# ML estimates for materials that may not exist

Calculations on MgF2(110) (P4_2/mnm)/MoSe2(0001) (P6_3/mmc) with ML-r²SCAN+rVV10 with HSE06 band edges yield a valence band discontinuity ΔEv (positive if higher in the film) of -6.06 eV.